Estimates, from a fitted model

compound | ML-estimated energy of formation [eV/atom]
AuBiO$_3$: -0.69
Ho2Se3: -2.10
PtSi$_2$: -0.44
Zn7Ti2: -0.22
As$_{0.98}$P$_{0.02}$: 0.01
Be(AlH$_4$)$_2$ [P-3m1, #164]: -0.03
Cu$_{2.928}$Au$_{0.1728}$B$_{0.0192}$Ge$_{0.88}$: -0.04
FeRh$_2$O$_4$: -1.14
Ta2Fe17: -0.05
Nb$_2$Se$_5$ [C2/c, #15]: -0.80
Fe3Cl7: -1.15
Ag12P4Se13: -0.16
Li3OH: -1.37
NaGa: -0.17
CeMo$_2$O$_6$: -2.63
TiN0.0194C0.9506: -0.97
ScH$_3$: -0.52
Ga$_4$N$_2$O$_9$: -1.45
Si0.98Ti0.02: -0.03
SAl: -1.22
CeGeO4: -2.84
NaCrGaCoO6: -1.84
CuTi$_{1.4}$Ba$_{0.6}$S$_4$ [Fd-3m, #227]: -1.42
GdSi$_6$N$_9$: -1.35